ML estimates.

ML-r2SCAN predicts that the (11-1) surface of Ba2MgO3 (C2/c) has an E$_{vac}$ − E$_{VBM}$ of 3.49 eV.